# Output of a DFT surrogate for known or invented materials

With ML-r²SCAN on a learned potential's paths, we obtain for N migration by the vacancy mechanism in ScAl3N4 in Pmn21 (charge: -3, path: the easiest) an activation energy for migration of 1.86 eV. Calculations on amorphous Se-S-Ge-Sb (36 at.% S, 9 at.% Ge and 9 at.% Sb, balance Se) with ML-HSE06 (remark: a learned potential made the glass) yield a predicted band gap excluding tail states of 2.25 eV. With an ML model of a learned potential, we obtain for amorphous Ta58Ge30Sc12 oxide a density of 5.54 g/cc. Calculations on amorphous hafnium tin strontium oxide (Sn/(Hf+Sn+Sr) = 0.37, Sr/(Hf+Sn+Sr) = 0.13) with ML-r²SCAN (remark: a learned potential made the glass) yield a low-frequency dielectric constant of 16.0.